Compound, Method, Remark, Estimated Tauc gap [eV]
amorphous Ba₀.₆₂Si₀.₃₈OxNy (N/(N+O) = 0.21), ML-r2SCAN with HSE06's shift, a learned potential made the glass; this method failed a lab check, 3.72
amorphous Hf91Sc9 oxynitride with 49% N, ML-r2SCAN with HSE06's shift, a learned potential made the glass; this method failed a lab check, 3.22
amorphous Ge₂₀In₂₈Sb₁₈Te₃₄, ML-r2SCAN with HSE06's shift, a learned potential made the glass; this method failed a lab check, 0.27
amorphous Ta72Ti22Si6 oxide, ML-r2SCAN with HSE06's shift, a learned potential made the glass; this method failed a lab check, 4.44